Approximate values from a learned model (not simulated directly).

Q: What does ML-r²SCAN+rVV10 give for NiAuGe (nickel gold germanide) (Pnma, no. 62)?
A: The bulk modulus B_0 is 150 GPa.

Q: What does ML-r²SCAN give for the Ba-In-Ga compound Ba2In3Ga (Cm, no. 8)?
A: The bulk modulus B_0 is 35.6 GPa.

Task: estimate the ML-r²SCAN result for Fe9Si12Ni4Sn4 (R-3m, no. 166).
Answer: bulk modulus B_0 141 GPa

Q: What does ML-r²SCAN give for Sr3Sb2As4Pb6 (R-3m, no. 166)?
A: The bulk modulus B_0 is 41.2 GPa.